Machine-learning estimates, not calculations

I4/mcm Pt3Ge(112) on Fd-3m ZrW2(110) | ML-r2SCAN+rVV10 | work of separation 5.9 J/m²
I4/mmm La2BiO2(103) on P21/c ZnAs2(010) | ML-r2SCAN+rVV10 (remark: this method failed a lab check: work of separation) | work of separation 0.76 J/m²
hexagonal NbN(10-10) on top of δ-Ni2Si(101) | ML-r2SCAN+rVV10 | work of separation 2.25 J/m²
cubic ThN(100) on top of γ-AgI(110) | ML-r2SCAN+rVV10 (remark: this method failed a lab check: work of separation) | work of separation 1.12 J/m²
tetragonal CuAlS2(101) on top of tetragonal CdSnAs2(110) | ML-r2SCAN+rVV10 | work of separation 0.72 J/m²
C15 YPt2(110) on top of orthorhombic MoO3(100) | ML-r2SCAN+rVV10 (remark: this method failed a lab check: work of separation) | work of separation 2.31 J/m²
trigonal MgCl2(0001) on top of ε-GaSe(0001) | ML-r2SCAN+rVV10 | work of separation 0.23 J/m²
Pm-3m PdCu3(110) on P-6m2 NbN(10-10) | ML-r2SCAN+rVV10 | work of separation 2.13 J/m²
cubic RbAu(110) on top of tetragonal CuInSe2(103) | ML-r2SCAN+rVV10 | work of separation 0.75 J/m²
tetragonal Ti5Te4(110) on top of trigonal SiO2(10-10) | ML-r2SCAN+rVV10 (remark: this method failed a lab check: work of separation) | work of separation 1.61 J/m²
trigonal SiTe2(0001) on top of monoclinic Hf2Te(001) | ML-r2SCAN+rVV10 | work of separation 1.04 J/m²
Fm-3m Rh(110) on R-3c GaBO3(10-11) | ML-r2SCAN+rVV10 (remark: this method failed a lab check: work of separation) | work of separation 1.21 J/m²
trigonal Ni2In3(01-11) on top of cubic TiN(100) | ML-r2SCAN+rVV10 | work of separation 1.66 J/m²
cubic HoTl(110) on top of orthorhombic HfSi(001) | ML-r2SCAN+rVV10 | work of separation 2.26 J/m²
interface between NiAl(110) and Mo2N(001) | ML-r2SCAN+rVV10 (remark: this method has passed no lab check, and failed one on pairs that react) | work of separation 3 J/m²
fcc Au(100) on top of rhombohedral BaTiO3(11-20) | ML-r2SCAN+rVV10 (remark: this method failed a lab check: work of separation) | work of separation 0.82 J/m²